These calculated values have been blurred a little, so none is exact.

Approximate r2SCAN | Ti at the Hf position complexed with the O self-interstitial in m-hafnium oxide | (−4/−3) level relative to the valence band maximum | about 4.28 eV
Here the valence band discontinuity ΔEv (positive if higher in the bottom layer) for 1L-Bi2Te2Se/1L-ZrS3 (remark: this method failed a lab check: barrier for holes) is given by approximate r²SCAN+rVV10 with HSE06 band edges as about -0.7 eV.
Next is interstitial H next to interstitial H in CaF2 (Fm-3m), where approximate HSE06 puts the metastable (−2/−1) level's depth below the conduction band minimum at about 3.5 eV.
The approximate HSE06 result for the ΔEm ([0 0 1] direction) of Cr diffusing interstitially in α-quartz germanium dioxide (doubly positive, unpaired electrons: 4) is 0.38 eV.
Evaluating the valence band discontinuity ΔEv (positive if higher in the first layer) for β-Ga2O3/β-(Al0.625Ga0.375)2O3, (010) orientation, at the in-plane lattice constant of β-Al1.25Ga0.75O3 (remark: this method failed a lab check: barrier for holes) with approximate dielectric-dependent hybrid + spin-orbit coupling gives 0.0 eV.
We consider Mo migration by the interstitial mechanism in Y2O3 (Ia-3, bixbyite, charge +2, unpaired electrons: 2) (remark: If the spin changes on the way, to 4 unpaired electrons, the barrier in r2SCAN could be as low as 2.21 eV; If the spin changes on the way, to 4 unpaired electrons, the barrier in HSE06 could be as low as 2.28 eV), for which the approximate HSE06 migration barrier for 3D percolation is 2.70 eV.
At the approximate HSE06 level, the migration barrier for 3D percolation for H diffusing interstitially in zincblende gallium arsenide (singly negative) is 0.9 eV.
We consider Ca0.5Pb0.5Hf0.25Ti0.75O3/YScO3, (001) orientation, at the in-plane lattice constant of SrTiO3 (remark: this method failed a lab check: barrier for electrons), for which the approximate dielectric-dependent hybrid + spin-orbit coupling conduction band discontinuity ΔEc (positive if higher in the second layer) is about 3.01 eV.
Within approximate HSE06, the energy to transfer the dopant from the GaAs interior to the interface for P in place of As at the interface of AlAs on GaAs(001) (1.56×10¹⁴ per cm²) comes to about -0.19 eV.
